Predictions of a model fitted to DFT for materials that may not exist.

When monolayer SnS on TiTe2 is calculated with ML-r2SCAN+rVV10, the unrelaxed work of separation is 0.33 J/m².
When LaY2Ho2ScO9 [No. 2] (at a temperature of 300 K) is calculated with ML-r2SCAN meta-GGA, the isotopically pure lattice thermal conductivity is 2.76 W/(m K).
When the neutral O vacancy (V_O) in Mg3TiO4 [No. 164] (O-rich) is calculated with ML-r2SCAN+U, the formation energy is 6.58 eV.
When Sr2LaLu3Mn2O12 [No. 81] is calculated with ML-r2SCAN+U and HSE06, the static dielectric constant is 24.0.